# Neural-network predictions for possibly hypothetical materials (not first-principles results)

Q: What does ML-r2SCAN with HSE06 band edges give for Cu_Y in YCuS2 (Pnma, no. 62) (in the growth that favours it most) (remark: further charges may be stable)?
A: The defect formation energy at mid-gap is 0.38 eV.